The numbers that follow are not calculations or measurements: all are machine-learned estimates of what the specified method would give. Some random noise has been added.

According to ML-estimated HSE06, the neutral-interstitial binding energy for the Al interstitial held at the BiV complex in Ge equals 4.6 eV.
For the binding energy (energy released when two neutral defects form a neutral pair) of one C atom in an interstitial position with Sc at a site normally held by Si as its nearest neighbour in Si, ML-estimated HSE06 yields about 2.6 eV.
The ML-estimated HSE06 result for the defect-defect binding energy of the nearest-neighbour configuration of the H interstitial and a single H atom replacing Ge in SiGe, ordered as zinc blende (the real alloy is random) (remark: all defects neutral) is 2.2 eV.
Turning to an interstitial Hf atom and one F atom in place of a host Ge atom side by side in germanium, the ML-estimated HSE06 pair binding energy (neutral charge states, negative if unbound) amounts to 3.1 eV.
Property: pair stabilization energy (energy saved by combining two neutral defects into a neutral complex); system: Sn on a host lattice site adjacent to a single In atom replacing Si in Si; ML-estimated HSE06 value: about -0.08 eV.
We report the ML-estimated HSE06 full dissociation energy (cost of separating the cluster into a vacancy and individual dopants, all neutral) for the SBe3V cluster in germanium as about 4.1 eV.
When Cd at a site normally held by Ge next to Ta substituting for Si in SiGe (F-43m) is treated with ML-estimated HSE06, the neutral-pair binding energy is about 1.81 eV.
Next is the nearest-neighbour configuration of the Ta-on-Si substitution and Ag substituting for Ge in SiGe, where ML-estimated HSE06 puts the binding energy (cost of moving the two defects far apart, all species neutral) at 1.7 eV.
For a system consisting of the first-neighbour pair formed by Y at a site normally held by Si and the Ag_i defect in SiGe (F-43m), the ML-estimated HSE06 neutral-state binding energy is about 2.7 eV.
Estimated pair stabilization energy (energy saved by combining two neutral defects into a neutral complex) for one vanadium atom in place of a host Si atom next to a substitutional Sb atom in silicon (ML-estimated HSE06): 0.99 eV.
The value we adopt for the ML-estimated HSE06 pair binding strength (energy by which the neutral pair lies below its separate neutral constituents) of Ga at a site normally held by Si as a nearest neighbour of Mn occupying one Si site in SiGe, ordered as zinc blende (the real alloy is random) is 0.6 eV.
When substitutional S adjacent to Hf at an interstitial site in germanium is treated with ML-estimated HSE06, the defect binding energy (pair and separate parts all uncharged, positive means bound) is about 2.0 eV.
For the vacancy-dopant cluster GaInV in Si, the total binding energy (fully separated minus clustered, neutral charge states throughout) at the ML-estimated HSE06 level of theory is about 3.60 eV.
Using ML-estimated HSE06, we find that the neutral-pair binding energy (positive when the pair is more stable than its separate neutral parts) for a complex of substitutional Au on the Si site and an extra Au atom between lattice sites at nearest-neighbour separation in silicon is 1.02 eV.
